# ML estimates (not simulated directly)

We ran ML-HSE06 on NO6Sb3 (space group Pa-3, cubic) and found that its estimated energy gap is 2.87 eV.
We ran ML-G0W0 with spin-orbit coupling on As2CdMg2 (space group Pca2_1, orthorhombic) and found that its estimated energy gap is 1.34 eV.
We ran ML-GW (G0W0@HSE06) on ScAlC6N10 (space group P21/c) and found that its estimated energy gap is 5.38 eV.
When Sr6Sn3PbO14 (space group Cmc21) is calculated with ML-HSE06, the estimated energy gap is 3.22 eV.
We ran ML-HSE06 on HgSe3Zr3 (space group P2_1/m, monoclinic) and found that its estimated energy gap is 0.00 eV.
We ran ML-HSE06 on CrI6In (space group C2, monoclinic) and found that its estimated energy gap is 1.95 eV.
We ran ML-HSE06 on As2K3Sc (space group Ibam, orthorhombic) and found that its estimated energy gap is 1.67 eV.
We ran ML-G0W0 with spin-orbit coupling on Bi3Mo2O12Y (space group P1, triclinic) and found that its estimated energy gap is 3.83 eV.
When C8H18Br4O4 (space group P2_1/c, monoclinic) is calculated with ML-HSE06, the estimated energy gap is 5.16 eV.
When Li2O13W4 (space group P-1, triclinic) is calculated with ML-HSEsol, the estimated energy gap is 3.81 eV.
When CaCr2S4 (space group Pnma, orthorhombic) is calculated with ML-HSE06, the estimated energy gap is 2.03 eV.
When C12H20CuN12Na2O18 (space group P-1, triclinic) is calculated with ML-HSE06, the estimated energy gap is 3.96 eV.
When AlSmTe3 (space group Pnma, orthorhombic) is calculated with ML-HSE06+D3 (remark: 4f levels left out), the estimated energy gap is 0.96 eV.
When CsSrNbPo4 (space group P21/m) is calculated with ML-HSE06, the estimated energy gap is 1.33 eV.
We ran ML-G0W0 with spin-orbit coupling on MgSc2Te6Zr (space group P-31m, trigonal) and found that its estimated energy gap is 0.93 eV.
We ran ML-HSE06 on Sr3PN (space group Pm-3m) and found that its estimated energy gap is 1.25 eV.
We ran ML-HSE06 on Cs3Zn2PbF9 (space group Amm2) and found that its estimated energy gap is 5.88 eV.
We ran ML-HSE06 on ScMn2N3 (space group Immm) and found that its estimated energy gap is 0.00 eV.
When Rb2SeTe2Ti (space group Cmc2_1, orthorhombic) is calculated with ML-DD-RSH-CAM with spin-orbit coupling, the estimated energy gap is 1.96 eV.
When CrFe3O24P6Si2 (space group R3, rhombohedral) is calculated with ML-HSE06, the estimated energy gap is 2.03 eV.
When 1:2 ordered perovskite NiO9Sr3Ta2 is calculated with ML-HSE06, the estimated energy gap is 4.69 eV.
When La2S4ScU (space group P2/m, monoclinic) is calculated with ML-HSE06, the estimated energy gap is 0.00 eV.
When Bi3SbSn3 (space group P-1, triclinic) is calculated with ML-HSE06, the estimated energy gap is 0.00 eV.
When CaTe2O5 (space group P42/nbc) is calculated with ML-HSE06, the estimated energy gap is 3.99 eV.
When double perovskite CaO6Sr2U is calculated with ML-HSE06, the estimated energy gap is 4.16 eV.
When HfO6Ti2 (space group C2/c, monoclinic) is calculated with ML-GW (G0W0@r²SCAN), the estimated energy gap is 4.96 eV.
When Hg3Ga2S6 (space group C2) is calculated with ML-DD-r²SCANH with spin-orbit coupling, the estimated energy gap is 2.07 eV.
We ran ML-HSE06 on La2NiCoO6 (space group R-3) and found that its estimated energy gap is 1.23 eV.
We ran ML-HSE06 on HfTeTi (space group P4/nmm, tetragonal) and found that its estimated energy gap is 0.00 eV.
We ran ML-HSE06+D3 on AgSbSeTe (space group Pnma, orthorhombic) and found that its estimated energy gap is 1.07 eV.
We ran ML-HSE06 on Cl6Cs4Sr (space group R-3c, rhombohedral) and found that its estimated energy gap is 6.38 eV.
When O4S3SeTe2 (space group Pmc2_1, orthorhombic) is calculated with ML-DD-r²SCANH with spin-orbit coupling, the estimated energy gap is 2.58 eV.